Rough figures, taken from calculations and perturbed at random

At the approximate HSE06 hybrid DFT level, a pair made of a Ga-on-Si substitution and a vacancy on the Si sublattice in 4H-SiC (remark: Ga_Si–v_Si(-1) can rearrange into a lower defect; Ga_Si–v_Si can rearrange into a lower defect) shows a trap depth Ec − Et (−/2−) of 1.19 eV.
According to approximate HSE06 hybrid DFT, a pair made of Au at a substitutional site and a vanadium interstitial in c-Si has an E_bind (Au_{Si}× + vanadium_{i}•• → (Au_{Si}-vanadium_{i})••, isolated defects minus complex) of 1.26 eV.
According to approximate HSE06 hybrid DFT, a pair made of an Al-on-Si substitution and a F-on-O substitution in zircon (ZrSiO4) has an E_bind (Al_{Si}′ + F_{O}× → (Al_{Si}-F_{O})′, isolated defects minus complex) of 1.2 eV.
According to approximate r2SCAN meta-GGA, the Zr–vacancy pair moving on the Co sublattice in CoSi2 in Fm-3m (fluorite-type) has a migration barrier for 3D percolation of 2.27 eV.
At the approximate HSE06 hybrid DFT level, a pair made of a F-on-O substitution and a N-on-O substitution in rutile GeO2 (remark: F_O–N_O(+6) may not be converged; F_O–N_O(+4) may not be converged; the host may rearrange around F_O–N_O(+6)) shows a trap level Et − Ev (6+/4+) of -0.41 eV.
According to approximate HSE06 hybrid DFT, a pair made of an Al-on-In substitution and a Mo-on-In substitution in bixbyite In2O3 in Ia-3 has a trap level Et − Ev (3+/2+) of 2.05 eV.
At the approximate HSE06 hybrid DFT level, a pair made of a Mg-on-Hf substitution and a Sc-on-Hf substitution in polar orthorhombic HfO2 in Pca21 (remark: the host may rearrange around Mg_Hf(+1)) shows an E_bind (Mg_{Hf}• + Sc_{Hf}′ → (Mg_{Hf}-Sc_{Hf})×, isolated defects minus complex) of 0.96 eV.
At the approximate HSE06 hybrid DFT level, a pair made of an Y-on-Zr substitution and an Y-on-Zr substitution in HfZrO4 in Pc (an ordered alloy) shows an E_bind (Y_{Zr}× + Y_{Zr}× → (Y_{Zr}-Y_{Zr})×, isolated defects minus complex) of 0.74 eV.
At the approximate HSE06 hybrid DFT level, a pair made of a C-on-O substitution and a H interstitial in alpha-Al2O3 shows a trap level Et − Ev (0/−) of 3.25 eV.
At the approximate HSE06 hybrid DFT level, C on Si's site next to interstitial F in α-quartz SiO2 in P3221 (remark: C_Si–F_i(0) can rearrange into a lower defect; C_Si–F_i can rearrange into a lower defect; F_i can rearrange into a lower defect) shows an E_bind (C_{Si}× + F_{i}× → (C_{Si}-F_{i})×, isolated defects minus complex) of 0.89 eV.
According to approximate HSE06 hybrid DFT, a pair made of a Cl-on-O substitution and a N-on-O substitution in monoclinic ZrO2 in P21/c (remark: the host may rearrange around Cl_O–N_O(+2)) has a trap level Et − Ev (2+/0) of 1.48 eV.
At the approximate HSE06 hybrid DFT level, a pair made of a vacancy on the Ge sublattice and an O interstitial in zinc-blende SiGe (an ordered alloy) (remark: v_Ge–O_i can rearrange into a lower defect; v_Ge(0) can rearrange into a lower defect) shows an E_bind (V_{Ge}× + O_{i}× → (V_{Ge}-O_{i})×, isolated defects minus complex) of 2.58 eV.
According to approximate HSE06 hybrid DFT, a pair made of an O-on-P substitution and a vacancy on the In sublattice in zinc-blende InP in F-43m (remark: O_P–v_In can rearrange into a lower defect; v_In can rearrange into a lower defect) has an E_bind (O_{P}• + V_{In}′′ → (O_{P}-V_{In})′, isolated defects minus complex) of 1.88 eV.
At the approximate HSE06 hybrid DFT level, a pair made of a B-on-Ga substitution and a Be interstitial in wurtzite GaN shows an E_bind (Fermi level at the conduction band minimum, isolated defects minus complex) of 1.32 eV.
At the approximate HSE06 hybrid DFT level, K hopping between interstitial positions in GaAs in F-43m (zinc-blende, 1+ charge state) shows a migration barrier for 3D percolation of 1.12 eV.
At the approximate r2SCAN meta-GGA level, As migration by the interstitial mechanism in GaP in F-43m (zinc-blende, charge -1) shows a migration barrier for 3D percolation of 1.33 eV.
At the approximate HSE06 hybrid DFT level, a pair made of a F-on-O substitution and a Fe-on-Ga substitution in β-Ga2O3 in C2/m shows a trap level Et − Ev (+/0) of 3.32 eV.
According to approximate r2SCAN meta-GGA, Al migration by the interstitial mechanism in YF3 in Pnma (orthorhombic, charge +3) has a migration barrier height along [0 1 0] of 2.83 eV.
According to approximate HSE06 hybrid DFT, B on Be's site next to F on O's site in wurtzite BeO in P63mc (remark: B_Be–F_O(-4) can rearrange into a lower defect; B_Be–F_O(-4) may not be converged; B_Be–F_O can rearrange into a lower defect) has an E_bind (B_{Be}′′′ + F_{O}′ → (B_{Be}-F_{O})′′′′, isolated defects minus complex) of 1.73 eV.
According to approximate r2SCAN meta-GGA, Ag hopping between interstitial positions in BN in F-43m (zinc-blende, neutral charge state, unpaired electrons: 1) has a migration barrier for 3D percolation of 2.35 eV.
According to approximate HSE06 hybrid DFT, a pair made of an Al-on-Ga substitution and a Hf-on-In substitution in InGaZnO4 in P2/m (an ordered alloy) has an E_bind (neutral defects, isolated defects minus complex) of -0.15 eV.
According to approximate HSE06 hybrid DFT, Cu migration by the interstitial mechanism in LaAlO3 in R-3c (rhombohedral, charge +1) has a migration barrier for 3D percolation of 1.09 eV.
At the approximate HSE06 hybrid DFT level, a pair made of an In-on-Sn substitution and a N-on-O substitution in alpha-SnO in P4/nmm shows an E_bind (In_{Sn}′ + N_{O}′ + h⁺ → (In_{Sn}-N_{O})′, isolated defects minus complex) of -0.15 eV.
At the approximate HSE06 hybrid DFT level, Zn hopping between interstitial positions in AlN in P63mc (wurtzite, 2+ charge state) shows a (0 0 1) in-plane migration barrier of 0.64 eV.
According to approximate HSE06 hybrid DFT, a pair made of a N-on-Te substitution and a H interstitial in ZnTe in F-43m (remark: the host may rearrange around N_Te–H_i(-2)) has a trap level Et − Ev (0/2−) of 1.51 eV.
According to approximate HSE06 hybrid DFT, a pair made of a Nb-on-Ti substitution and a vacancy on the O sublattice in rutile TiO2 in P42/mnm (remark: sensitive to the host's soft mode; Nb_Ti–v_O(+3) may not be converged) has an E_bind (Fermi level at the host's own trapped hole's level, isolated defects minus complex) of -0.22 eV.
According to approximate r2SCAN meta-GGA, F hopping between interstitial positions in Ti in P63/mmc (hcp) has a migration barrier for 3D percolation of 1.6 eV.
According to approximate r2SCAN meta-GGA, the Zn–vacancy pair moving on the W sublattice in W in Im-3m (bcc) has a migration barrier for 3D percolation of 1.63 eV.
According to approximate HSE06 hybrid DFT, the divacancy in diamond-cubic Ge (remark: v_Ge–v_Ge(0) may not be converged) has an E_bind (Fermi level at the valence band maximum, isolated defects minus complex) of 2.15 eV.
According to approximate HSE06 hybrid DFT, Ca on Y's site next to Hf on Y's site in cubic Y2O3 in Ia-3 has an E_bind (Ca_{Y}× + Hf_{Y}• → (Ca_{Y}-Hf_{Y})•, isolated defects minus complex) of 0.16 eV.
According to approximate HSE06 hybrid DFT, a pair made of a Ge-on-La substitution and a Ge-on-La substitution in hexagonal La2O3 has a trap level Et − Ev (2+/0) of 2.64 eV.